Neural-network predictions for real and hypothetical materials (not simulated directly).

Formula & Functional & Remark & Density [g/cm3] \\
\hline
amorphous As$_5$Nb$_{34}$Se$_{61}$ & ML-r²SCAN+rVV10 & a learned potential made the glass & 5.17 \\
amorphous Al$_{0.65}$Ba$_{0.23}$B$_{0.12}$O$_{1.385}$ & ML-r²SCAN+rVV10 & a learned potential made the glass & 3.59 \\
amorphous Si88Zr12 oxynitride with 5% N & ML-r²SCAN+rVV10 & a learned potential made the glass & 2.56 \\
amorphous Zr$_{0.53}$Al$_{0.23}$W$_{0.17}$In$_{0.07}$O$_{2.02}$ & ML-r²SCAN+rVV10 & a learned potential made the glass & 5.45 \\
amorphous Nb68La14Hf12Al6 oxide & ML-r²SCAN+rVV10 & a learned potential made the glass & 5.16 \\
amorphous Ge51Si49 oxynitride with 54% N & ML-r²SCAN+rVV10 & a learned potential made the glass & 3.72 \\
amorphous Al55Si22B12Sr11 oxynitride with 28% N & ML-r²SCAN+rVV10 & a learned potential made the glass & 3.07 \\
Co$_{60}$P$_{22}$Si$_5$Zr$_{13}$ glass & ML-r²SCAN & a learned potential made the glass & 7.48 \\
amorphous Hf60Zr21P19 oxide & ML-r²SCAN+rVV10 & a learned potential made the glass & 7.07 \\
amorphous Al53Ta47 oxide & ML-r²SCAN+rVV10 & a learned potential made the glass & 5.85 \\
amorphous B56Mn44 oxynitride with 25% N & ML-r²SCAN+rVV10 & a learned potential made the glass & 3.39 \\
amorphous Zr$_{0.79}$Si$_{0.12}$Ti$_{0.05}$Hf$_{0.04}$O$_2$ & ML-r²SCAN+rVV10 & a learned potential made the glass & 5.24 \\
amorphous Si$_{0.43}$Ca$_{0.42}$Ge$_{0.15}$O$_{1.58}$ & ML-r²SCAN+rVV10 & a learned potential made the glass & 3.04 \\
amorphous Nb$_{0.64}$Si$_{0.36}$O$_{2.32}$ & ML-r²SCAN+rVV10 & a learned potential made the glass & 3.44 \\
amorphous Zr$_{0.47}$Hf$_{0.25}$Y$_{0.2}$Ti$_{0.08}$O$_{1.9}$ & ML-r²SCAN+rVV10 & a learned potential made the glass & 6.36 \\
amorphous Bi$_{0.53}$Ba$_{0.47}$O$_{1.265}$ & ML-r²SCAN+rVV10 & a learned potential made the glass & 6.76 \\
B$_{18}$Co$_{77}$Si$_5$ glass & ML-r²SCAN & a learned potential made the glass & 8.20 \\
amorphous Co57Si36Ni7 & ML-r²SCAN & a learned potential made the glass & 7.27 \\
amorphous Hf$_{0.77}$La$_{0.23}$O$_x$N$_y$ (N/(N+O) = 0.5) & ML-r²SCAN+rVV10 & a learned potential made the glass & 8.99 \\
amorphous Ti74Mg15Sr11 oxide & ML-r²SCAN+rVV10 & a learned potential made the glass & 3.93 \\
amorphous Fe84B6Ti10 & ML-r²SCAN & a learned potential made the glass & 7.22 \\
amorphous Ge$_{36}$Se$_{34}$Te$_{30}$ & ML-r²SCAN+rVV10 & a learned potential made the glass & 4.85 \\
amorphous In$_{0.52}$La$_{0.48}$O$_{1.5}$ & ML-r²SCAN+rVV10 & a learned potential made the glass & 6.49 \\
amorphous Ga85Mo15 oxide & ML-r²SCAN+rVV10 & a learned potential made the glass & 5.22 \\
amorphous Ge$_{26}$Se$_{74}$ & ML-r²SCAN+rVV10 & a learned potential made the glass & 4.11 \\
amorphous Sr35Zr34Ba19Si12 oxide & ML-r²SCAN+rVV10 & a learned potential made the glass & 4.71 \\
amorphous Pb52Cu48 oxide & ML-r²SCAN+rVV10 & a learned potential made the glass & 7.49 \\
amorphous Hf$_{0.69}$Mg$_{0.28}$Ti$_{0.03}$O$_{1.72}$ & ML-r²SCAN+rVV10 & a learned potential made the glass & 8.08 \\
amorphous Mg70Bi30 oxide & ML-r²SCAN+rVV10 & a learned potential made the glass & 5.52 \\
amorphous Ti$_{0.86}$Mg$_{0.14}$O$_{1.86}$ & ML-r²SCAN+rVV10 & a learned potential made the glass & 3.86 \\
amorphous Sn70Ru15In15 oxide & ML-r²SCAN+rVV10 & a learned potential made the glass & 6.53 \\
Fe$_{11}$Ni$_{72}$P$_{17}$ glass & ML-r²SCAN & a learned potential made the glass & 8.15 \\